Surrogate-model predictions

Calculations on the (Ag_Hf–V_O) defect complex in o-hafnium oxide in Pca21, orthorhombic with ML-predicted hybrid DFT (HSE06) yield an Eb (positive if bound) for Ag_Hf′′ + V_O•• ⇌ (Ag_Hf-V_O)× of 1.92 eV.